Surrogate-model predictions

We ran ML-r2SCAN on mobile interstitial N in charge state -1 in zinc-blende CdTe and found that its activation energy for migration is 0.9 eV.
We ran ML-r2SCAN on Sb_int carrying total charge +3 in Al2O3 (θ-phase) and found that its migration barrier is 1.41 eV.
We ran ML-predicted HSE06 on interstitial As atoms, q = +3 in Si2N2O in Cmc21 (orthorhombic) and found that its energy barrier for diffusion (excluding formation) is 1.18 eV.
We ran ML-estimated r2SCAN on Cr migration by the interstitial mechanism in YF3 in Pnma (orthorhombic, charge 0) and found that its migration barrier is 0.84 eV.